Ca3VN3(010) with a Hf(0001) overlayer by ML-r²SCAN+rVV10 with HSE06 band edges (remark: this method failed a lab check) => electron barrier 0.44 eV
Au2O3(100)/MnSe(100) stack by ML-r²SCAN+rVV10 with HSE06 band edges => valence offset (film less substrate) -0.99 eV
RbAlCl4 in Pnma, #62 by ML-r²SCAN+rVV10 => hole mass 5.3 m_e
Cs2NbI5Br in I4mm, #107 by ML-r²SCAN+rVV10 => estimated band gap 0.34 eV
Ca6Mn3IrO14 in Amm2 by ML-hybrid DFT (HSE06) => estimated band gap 0.36 eV
PtS(101) with a Co2FeAl(111) overlayer by ML-r²SCAN+rVV10 with HSE06 band edges (remark: this method failed a lab check) => electron barrier 0.74 eV
Tl2Pt2S5 in C2/c, #15 by ML-r²SCAN+rVV10 (remark: without LO-TO splitting) => highest zone-center phonon frequency 375 cm⁻¹
Tl8Ru8O27 in P-4m2 by ML-DFT (r2SCAN) => formation energy -1.03 eV per atom
Ba2AlSbS5 in Pnma, #62 by ML-r²SCAN+rVV10 => formation energy -1.67 eV per atom
Sr6Sc4InSn2Pt in R3m, #160 by ML-DFT (r2SCAN) => estimated band gap 0.00 eV
Cr3CoAs4 in Pm, #6 by ML-DFT (r2SCAN) => plasma frequency 2.23 eV
YInO3/BiLuO3 interface grown on PrScO3(001) by an ML model of a dielectric-dependent hybrid + SOC (remark: this method failed a lab check) => hole barrier from the first layer into the second -0.91 eV